Learned estimates of DFT results.

ML-r2SCAN with HSE06 band edges run on Ag2HgGeSe4 (C2221), Se vacancy, in the growth that favours it most (remark: further charges may be stable) finished: formation energy with the Fermi level at midgap = 1.09 eV
ML-HSE06 run on amorphous Si93Al7 oxynitride with 14% N (remark: a learned potential made the glass) finished: estimated E_g (with band tails) = 5.21 eV
ML-r2SCAN run on PtInAl (F-43m, cubic) finished: shear modulus = 34.3 GPa
ML-r2SCAN run on Si2SnHg24Ge3 (Fm-3m) finished: estimated energy gap = 0.00 eV
ML-r2SCAN run on La15Mg7Ag3Ir13 (Amm2, orthorhombic) finished: plasma frequency = 2.04 eV
ML-r2SCAN run on Tc4Cu8Al3Sn (Pm-3m, cubic) finished: estimated energy gap = 0.00 eV
ML-r2SCAN run on face-centered tetragonal indium metal, isolated Fe impurity finished: heat of solution ΔH_sol from the pure element = 1.42 eV
ML-r2SCAN+rVV10 run on KDyTe2 (R-3m), (11-23) surface, from the bulk band edges (remark: 4f levels left out) finished: ionization potential (IP) = 4.56 eV
ML-GW (G0W0@r2SCAN) run on Sm4Cu2O7 (P2_1/c, monoclinic) (remark: 4f levels left out) finished: estimated energy gap = 3.13 eV
ML-HSE06 + SOC run on Si0.5625Ge0.4375/Si0.8125Ge0.1875 on Si0.875Ge0.125(001) (remark: this method failed a lab check) finished: valence band lineup (Si0.5625Ge0.4375 measured from Si0.8125Ge0.1875) = 0.26 eV
ML-r2SCAN+rVV10 run on amorphous Si47Ge15Te38 (remark: a learned potential made the glass) finished: Young modulus = 42.0 GPa
ML-r2SCAN with HSE06 band edges run on film of TiFe2 on Ge (001) (remark: this method failed a lab check) finished: Schottky barrier height for electrons = 0.43 eV